# Values estimated by a neural network for materials that may not exist (not simulated directly)

ML-r²SCAN gives a-Al2O3 with an Al3La metal gate (remark: a learned potential made the glass) a work of separation W_sep without relaxation of 1.75 J/m2.

ML-r²SCAN gives a-ZrO2 with a Pt3Be metal gate (remark: a learned potential made the glass) a work of separation W_sep without relaxation of 2.00 J/m2.

ML-r²SCAN gives a-Al2O3 with a BaNb metal gate (remark: a learned potential made the glass) a work of separation W_sep without relaxation of 2.17 J/m2.

ML-r²SCAN predicts that a-ZrO2 with a crystalline TiZrC2 metal gate, with 7 O/nm² at the interface (remark: a learned potential made the glass) has a work of separation W_sep without relaxation of 3.27 J/m2.

ML-r²SCAN predicts that a-ZrO2 with a Sn3Mo metal gate (remark: a learned potential made the glass) has a work of separation W_sep without relaxation of 0.50 J/m2.

ML-r²SCAN gives Ta3Ru on amorphous ZrO2 (remark: a learned potential made the glass) a work of separation W_sep without relaxation of 3.58 J/m2.

ML-r²SCAN gives largely disordered PbTi on amorphous HfO2 (remark: a learned potential made the glass) a work of separation W_sep without relaxation of 1.72 J/m2.

ML-r²SCAN predicts that a-ZrO2 with a largely disordered ZrTa metal gate (remark: a learned potential made the glass) has a work of separation W_sep without relaxation of 4.31 J/m2.

ML-r²SCAN gives a-Al2O3 with a crystalline TaC metal gate (remark: a learned potential made the glass) a work of separation W_sep without relaxation of 1.45 J/m2.

ML-r²SCAN predicts that a-HfSiO4 with a Cd3Ca metal gate (remark: a learned potential made the glass) has a work of separation W_sep without relaxation of 1.52 J/m2.

ML-r²SCAN gives a-ZrO2 with a Sn3Rh metal gate (remark: a learned potential made the glass) a work of separation W_sep without relaxation of 0.37 J/m2.

ML-r²SCAN gives crystalline Mo3PtC4 on amorphous ZrO2 (remark: a learned potential made the glass) a work of separation W_sep without relaxation of 1.72 J/m2.

ML-r²SCAN gives crystalline MoZn on amorphous ZrO2 with 4.5 O/nm² between them (remark: a learned potential made the glass) a work of separation W_sep without relaxation of 2.74 J/m2.

ML-r²SCAN predicts that largely disordered RuMo on amorphous HfO2 with 7 O/nm² between them (remark: a learned potential made the glass) has a work of separation W_sep without relaxation of 2.67 J/m2.

ML-r²SCAN predicts that a-SiO2 with a Ta3Cu metal gate (remark: a learned potential made the glass) has a work of separation W_sep without relaxation of 1.71 J/m2.

ML-r²SCAN gives a-HfO2 with a crystalline In3HfN4 metal gate, with 2 O/nm² at the interface (remark: a learned potential made the glass) a work of separation W_sep without relaxation of 2.91 J/m2.